## Hf0.73Ti0.17Sc0.1O1.95 glass
ML-r²SCAN+rVV10 results
remark: a learned potential made the glass
ΔEf: -3.68 eV per atom

## Zn0.66In0.23Al0.11O1.17 glass
ML-r²SCAN+rVV10 results
remark: a learned potential made the glass
ΔEf: -1.80 eV per atom

## Ti0.67Nb0.24Pb0.09O2.03 glass
ML-r²SCAN+rVV10 results
remark: a learned potential made the glass
ΔEf: -3.07 eV per atom

## amorphous B74Na26 oxide
ML-r²SCAN+rVV10 results
remark: a learned potential made the glass
ΔEf: -2.50 eV per atom

## silicon aluminum hafnium oxynitride glass (Al/(Si+Al+Hf) = 0.3, Hf/(Si+Al+Hf) = 0.05, N/(N+O) = 0.5)
ML-r²SCAN+rVV10 results
remark: a learned potential made the glass
ΔEf: -2.05 eV per atom

## amorphous W55Co32Ta13
ML-r2SCAN results
remark: a learned potential made the glass
ΔEf: 0.28 eV per atom

## amorphous Si66In27B7 oxide
ML-r²SCAN+rVV10 results
remark: a learned potential made the glass
ΔEf: -2.61 eV per atom

## Si0.6Sr0.34Al0.06O1.63 glass
ML-r²SCAN+rVV10 results
remark: a learned potential made the glass
ΔEf: -3.16 eV per atom

## amorphous Si82Al18 oxynitride with 48% N
ML-r²SCAN+rVV10 results
remark: a learned potential made the glass
ΔEf: -1.99 eV per atom

## Hf0.72Al0.22Si0.06O1.89 glass
ML-r²SCAN+rVV10 results
remark: a learned potential made the glass
ΔEf: -3.58 eV per atom

## glassy Co0.82Zr0.12Si0.06
ML-r2SCAN results
remark: a learned potential made the glass
ΔEf: -0.04 eV per atom

## Se0.43As0.3S0.27 glass
ML-r²SCAN+rVV10 results
remark: a learned potential made the glass
ΔEf: 0.00 eV per atom

## amorphous Zr65Si30Cr5
ML-r2SCAN results
remark: a learned potential made the glass
ΔEf: -0.45 eV per atom

## Al0.41K0.4Si0.19O1.2 glass
ML-r²SCAN+rVV10 results
remark: a learned potential made the glass
ΔEf: -2.88 eV per atom

## amorphous Ti75B15La6W4
ML-r2SCAN results
remark: a learned potential made the glass
ΔEf: -0.02 eV per atom

## Ga0.45Si0.41Zn0.14O1.64 glass
ML-r²SCAN+rVV10 results
remark: a learned potential made the glass
ΔEf: -2.37 eV per atom